CuCrO2 (1-102) (R-3m)/InS (100) (Pnnm) stack, lattice match 2 by ML-r²SCAN+rVV10 (remark: this method failed a lab check) => ideal work of separation 0.66 J/m^2
GeS (100) (Pnma)/Lu2O3 (100) (Ia-3) stack by ML-r²SCAN+rVV10 (remark: this method failed a lab check) => ideal work of separation 1.16 J/m^2
Ag (111) (Fm-3m)/CdO (100) (Fm-3m) stack by ML-r²SCAN+rVV10 (remark: this method failed a lab check) => ideal work of separation 1.15 J/m^2
MnSe (100) (Fm-3m)/In4Te3 (010) (Pnnm) stack by ML-r²SCAN+rVV10 (remark: this method failed a lab check) => ideal work of separation 0.29 J/m^2
Fm-3m GeTe(100) on Pca21 ZrO2(100) by ML-r²SCAN+rVV10 (remark: this method failed a lab check) => ideal work of separation 0.56 J/m^2
Sn (100) (I4_1/amd)/PdGa (100) (P2_13) stack by ML-r²SCAN+rVV10 (remark: this method failed a lab check) => ideal work of separation 1.58 J/m^2
Mg (0001) (P6_3/mmc)/TaBO4 (100) (I4_1/amd) stack, lattice match 2 by ML-r²SCAN+rVV10 (remark: this method failed a lab check) => ideal work of separation 1.20 J/m^2
P63mc Ru7B3(0001) on R3m MoS2(0001) by ML-r²SCAN+rVV10 (remark: this method failed a lab check) => ideal work of separation 1.87 J/m^2
Fm-3m RbBr(110) on Pna21 BeSiN2(010) by ML-r²SCAN+rVV10 (remark: this method failed a lab check) => ideal work of separation 0.47 J/m^2
TiS3 (001) (P2_1/m)/GaAs (111)B (F-43m) stack by ML-r²SCAN+rVV10 (remark: this method failed a lab check) => ideal work of separation 0.43 J/m^2
Ir4Si5 (001) (P2_1/m)/KMnF3 (111) (Pm-3m) stack by ML-r²SCAN+rVV10 (remark: this method failed a lab check) => ideal work of separation 1.47 J/m^2
Nb3Al2C (110) (P4_132)/Pt2Te3 (0001) (R-3m) stack by ML-r²SCAN+rVV10 (remark: this method failed a lab check) => ideal work of separation 1.63 J/m^2
Co2AlSi2 (01-11) (P-3m1)/Zr (10-11) (P6_3/mmc) stack by ML-r²SCAN+rVV10 (remark: this method failed a lab check) => ideal work of separation 3.90 J/m^2
TiW (110) (Fd-3m) [bcc (110)]/YSn (111) (Cmcm) stack by ML-r²SCAN+rVV10 (remark: this method failed a lab check) => ideal work of separation 3.02 J/m^2
ThNi2 (0001) (P6/mmm)/CuAlS2 (110) (I-42d) stack, lattice match 2 by ML-r²SCAN+rVV10 (remark: this method failed a lab check) => ideal work of separation 1.92 J/m^2
Fe (111) (Im-3m)/GeTe (111) (Fm-3m) stack by ML-r²SCAN+rVV10 (remark: this method failed a lab check) => ideal work of separation 2.65 J/m^2
Fm-3m Cu(100) on P6/mmm LaGa2(0001) by ML-r²SCAN+rVV10 (remark: this method failed a lab check) => ideal work of separation 2.73 J/m^2
Mg (10-10) (P6_3/mmc)/NbAs (101) (I4_1md) stack by ML-r²SCAN+rVV10 (remark: this method failed a lab check) => ideal work of separation 2.08 J/m^2
R-3c LaCuO3(11-20) on Cmcm CaAg(010) by ML-r²SCAN+rVV10 (remark: this method failed a lab check) => ideal work of separation 3.83 J/m^2
La4Ti3O12 (0001) (R-3)/AlSb (110) (F-43m) stack by ML-r²SCAN+rVV10 (remark: this method failed a lab check) => ideal work of separation 0.88 J/m^2
Fm-3m ZrB12(111) on P42/mnm ZnF2(101) by ML-r²SCAN+rVV10 (remark: this method failed a lab check) => ideal work of separation 1.53 J/m^2
VB2 (10-12) (P6/mmm)/ZnGa2O4 (110) (Fd-3m) stack by ML-r²SCAN+rVV10 (remark: this method failed a lab check) => ideal work of separation 2.58 J/m^2
HfSi (001) (Pnma)/Ru (10-11) (P6_3/mmc) stack, lattice match 4 by ML-r²SCAN+rVV10 (remark: this method failed a lab check) => ideal work of separation 4.66 J/m^2
F-43m BeSe(110) on Cmcm CrB(021) by ML-r²SCAN+rVV10 (remark: this method failed a lab check) => ideal work of separation 1.82 J/m^2